Output of a DFT surrogate

Formula & Symmetry & Theory & r²SCAN orientation-averaged coefficient of linear thermal expansion at 300 K [10⁻⁶/K] \\
\hline
MnMo3Ga2C2 & I4/mmm, tetragonal & ML-r²SCAN, quasi-harmonic to first order & 9 \\